Estimates from a network trained on simulations for known or invented materials (not first-principles results):

Ga7AlSb8 in P1 by ML-r²SCAN+rVV10 and r²SCAN → maximum energy harvesting figure of merit 0.3 GPa
GaInZnTeSe₃ in P1 by ML-r²SCAN+rVV10 and r²SCAN → maximum energy harvesting figure of merit 0.3 GPa
SnCu₂BaS₄ in C2 by ML-r2SCAN → maximum energy harvesting figure of merit 1.0 GPa
Ga₃PTeSe₂ in Cm by ML-r²SCAN+rVV10 and r²SCAN → maximum energy harvesting figure of merit 0.3 GPa
BaAl2Se4 in Cc by ML-r²SCAN+rVV10 and r²SCAN → maximum energy harvesting figure of merit 1.6 GPa
ScCo₂BiO₆ in R3 by ML-r²SCAN+U and HSE06 → maximum energy harvesting figure of merit 5.1 GPa
WBeMg₂N₄ in I-42m by ML-r²SCAN and HSE06 → maximum energy harvesting figure of merit 2.5 GPa
Ru₃SeS₅ in Pmn2₁ by ML-r2SCAN → maximum energy harvesting figure of merit 0.1 GPa
BiLa₃S₆ in Pmn2₁ by ML-r²SCAN+rVV10 and r²SCAN → maximum energy harvesting figure of merit 1.7 GPa
CoNiFe4O8 in F-43m by ML-r²SCAN+U and HSE06 → maximum energy harvesting figure of merit 0.0 GPa
Al₂Zn₂BaN₄ in Cm by ML-r2SCAN → maximum energy harvesting figure of merit 1.2 GPa
CrSr₂BaN₄ in Pmn2₁ by ML-r2SCAN → maximum energy harvesting figure of merit 16.3 GPa
SrB2Se4 in Cc by ML-r²SCAN+rVV10 and r²SCAN → maximum energy harvesting figure of merit 4.6 GPa
MgMnFe4O8 in C2 by ML-r²SCAN+U and HSE06 → maximum energy harvesting figure of merit 0.3 GPa
KHg2AlS4 in I-42m by ML-r²SCAN+rVV10 and r²SCAN → maximum energy harvesting figure of merit 3.2 GPa
Sr3HgGe4O12 in Cmm2 by ML-r2SCAN → maximum energy harvesting figure of merit 0.8 GPa
Ti₂Sr₃O₇ in Fmm2 by ML-r2SCAN → maximum energy harvesting figure of merit 24.8 GPa
AlB₅O₁₀H₂ in C2 by ML-r2SCAN → maximum energy harvesting figure of merit 3.7 GPa
Ga₂S₃ in Imm2 by ML-r²SCAN+rVV10 and r²SCAN → maximum energy harvesting figure of merit 0.8 GPa
Al₃Na₄HSi₃O₁₄ in Cc by ML-r2SCAN → maximum energy harvesting figure of merit 1.3 GPa
MoMn₃O₈ in P1 by ML-r²SCAN+U and HSE06 → maximum energy harvesting figure of merit 4.2 GPa
InCuSiSe₄ in I-4 by ML-r2SCAN → maximum energy harvesting figure of merit 0.6 GPa
Ba₄DyO₁₀B₃ in Cm by ML-r²SCAN+rVV10 and r²SCAN → maximum energy harvesting figure of merit 2.2 GPa
Sc3BiS6 in R3 by ML-r2SCAN → maximum energy harvesting figure of merit 0.5 GPa